Approximate values from a learned model for real and hypothetical materials (not calculations)

According to ML-r2SCAN, ScHf2N [R3m] has a formation enthalpy of -1.02 eV atom⁻¹. According to ML-r2SCAN, NiAuSn [P4/nmm] has a formation enthalpy of -0.08 eV atom⁻¹. According to ML-r2SCAN, the Co-Ag-Ir compound CoAg3Ir4 [No. 12] has a formation enthalpy of 0.14 eV atom⁻¹. At the ML-r2SCAN level, SrCaMg2Zn14Sn [No. 38] shows a formation enthalpy of -0.16 eV atom⁻¹. At the ML-r2SCAN level, MgPd8Te2 [C2/m] shows a formation enthalpy of -0.35 eV atom⁻¹. At the ML-r2SCAN level, Mn2S5NH2 [No. 10] shows a formation enthalpy of -0.56 eV atom⁻¹. At the ML-r2SCAN level, the praseodymium tin oxide PrSnO4 [No. 65] shows a formation enthalpy of -2.38 eV atom⁻¹. At the ML-r2SCAN level, the Nb-Zn-Al compound NbZnAl [No. 88] shows a formation enthalpy of -0.34 eV atom⁻¹. At the ML-r2SCAN+rVV10 level, Cs2NbI5Br [No. 107] shows a formation enthalpy of -1.25 eV atom⁻¹. According to ML-r2SCAN, the nickel palladium silicide NiPd16Si15 [No. 8] has a formation enthalpy of -0.50 eV atom⁻¹. According to ML-r2SCAN, dysprosium trihydroxide [No. 176] has a formation enthalpy of -2.12 eV atom⁻¹. At the ML-r2SCAN level, the Ba-Mg-Ga-Co compound BaMgGa2Co [No. 221] shows a formation enthalpy of -0.23 eV atom⁻¹. According to ML-optB86b-vdW, Y2Zn4ThO4S5 [No. 115] has a formation enthalpy of -2.19 eV atom⁻¹. At the ML-r2SCAN+U level, the nickel manganese oxide Ni11Mn13O32 [No. 12] shows a formation enthalpy of -1.70 eV atom⁻¹. According to ML-r2SCAN+D4, the scandium tin sulfide Sc5Sn3S [No. 193] has a formation enthalpy of -1.11 eV atom⁻¹. At the ML-r2SCAN level, the aluminum boride Al3B2 [No. 10] shows a formation enthalpy of 0.00 eV atom⁻¹. According to ML-r2SCAN, CaYInO4 [Pnma] has a formation enthalpy of -2.96 eV atom⁻¹. At the ML-r2SCAN level, Hf2AlZn2Au [C2] shows a formation enthalpy of -0.42 eV atom⁻¹. According to ML-rev-vdW-DF2, Nd3Cr4Ga2Co2S15 [No. 216] has a formation enthalpy of -1.04 eV atom⁻¹. According to ML-r2SCAN, AgNaCO3 [No. 33] has a formation enthalpy of -1.36 eV atom⁻¹. At the ML-r2SCAN level, PrBe8Ni2Pd3 [P4/mmm] shows a formation enthalpy of -0.41 eV atom⁻¹. According to ML-vdW-DF-cx, Sc4N4(NH)2S [R-3m] has a formation enthalpy of -1.41 eV atom⁻¹. At the ML-r2SCAN level, the Mg-Cu-Pd-Pt compound Mg8CuPd3Pt12 [No. 65] shows a formation enthalpy of -0.70 eV atom⁻¹. According to ML-r2SCAN+rVV10, the Y-Zr-Zn compound YZrZn10 [No. 47] has a formation enthalpy of -0.30 eV atom⁻¹.